| Crystal | Functional | Areal energy density of the interface [J m-2] |
|---|---|---|
| TiH₂ on a GaAs(001) substrate | ML-r2SCAN | 0.91 |
| ScSi on InAlAs2(110) | ML-r2SCAN | 0.06 |
| VNi₂Ga on an InGaAs₂(001) substrate | ML-r2SCAN | 0.69 |
| YRh₅ on a Si(110) substrate | ML-r2SCAN | -3.32 |
| Zr₂Pd on an InAs(001) substrate | ML-r2SCAN | -0.44 |
| La₅Si₃ on a diamond(111) substrate | ML-r2SCAN | 2.95 |
| WIr on a BAs(110) substrate | ML-r2SCAN | 1.67 |
| FeGe on a ZnO(0001) substrate | ML-r2SCAN | 1.58 |
| LaSe on a diamond(001) substrate | ML-r2SCAN | 4.22 |
| AuCu on Ge(111) | ML-r2SCAN | 0.60 |
| ScNi₂Ga on a Ge(110) substrate | ML-r2SCAN | 0.10 |
| Rh₂Ge on a F-terminated diamond(001) substrate | ML-r2SCAN | -2.61 |
| α-FeSi₂ on an AlGaSb₂(110) substrate | ML-r2SCAN | 1.59 |
| Ca₅Ge₃ on a GaP(001) substrate | ML-r2SCAN | -0.33 |
| NiAs₂ on a 3C-SiC(110) substrate | ML-r2SCAN | 2.24 |
| LaSi on a SiGe(110) substrate | ML-r2SCAN | 0.37 |
| AuCu on Ge(001) | ML-r2SCAN | 0.71 |
| ZrIr₃ on an α-Ga₂O₃(0001) substrate | ML-r2SCAN | 0.57 |
| Mo on a ZnS(001) substrate | ML-r2SCAN | 1.40 |
| Fe on β-Ga2O3(-201) | ML-r2SCAN | 3.32 |
| WN on an AlN(0001̄) substrate | ML-r2SCAN | -0.14 |
| TaMoN on a CdZnTe₂(001) substrate | ML-r2SCAN | 0.35 |
| Ta₃B₄ on a Si(110) substrate, with interfacial In | ML-r2SCAN | 1.54 |
| PdSn₃ on a Ge(111) substrate | ML-r2SCAN | 0.50 |
| Ti₃Ga on an InAlAs₂(110) substrate | ML-r2SCAN | 0.30 |
| VPt on Si(001), with segregated Pd | ML-r2SCAN | 0.17 |
| Y5Sn3 on O-terminated diamond(001) | ML-r2SCAN | -5.39 |
| ZrPd3 on Si(001), with segregated Mo | ML-r2SCAN | 0.82 |
| Os on a diamond(110) substrate | ML-r2SCAN | 4.74 |
| Ta2Co on BP(001) | ML-r2SCAN | 1.24 |
| NiSi₂ on a Ge(001) substrate | ML-r2SCAN | 0.84 |
| PdAs₂ on a c-BN(001) substrate | ML-r2SCAN | 4.96 |